Estimates for ideal, clean interfaces

Calculations on ZrGeO₄(001) (I4₁/a) on CdS(11-20) (P6₃mc) with estimated r2SCAN+rVV10 yield a work per unit area to separate the interface into two free surfaces of 0.81 J/m². Calculations on Pm-3m LaCd(100) on P6/mmm SrPd5(0001) with estimated r2SCAN+rVV10 yield a work per unit area to separate the interface into two free surfaces of 3.97 J/m². Calculations on P4/mmm TaRu(111) on Pm-3m TbHg(100) with estimated r2SCAN+rVV10 yield a work per unit area to separate the interface into two free surfaces of 3.78 J/m². With estimated r2SCAN+rVV10, we obtain for GeO₂(110) (P4₂/mnm) on La₂SiO₅(100) (P2₁/c) a work per unit area to separate the interface into two free surfaces of 1.44 J/m².